Estimates, from a fitted model

For each compound: ML-estimated Debye temperature [K]; ML-estimated formation enthalpy [eV/atom]
K5Ni2H9 | 283, -0.25
STaTe (#194) | 179, -0.8
Sb$_{7}$Sm$_{2}$Ti$_{2}$ | 238, -0.79
Co$_{2}$GeHf | 360, -0.59
Mn2Sb0.94Ge0.06 | 242, -0.11
Ge$_{4}$Mn | 381, -0.03
Ni$_{3}$Tl$_{2}$ (#194) | 226, 0.03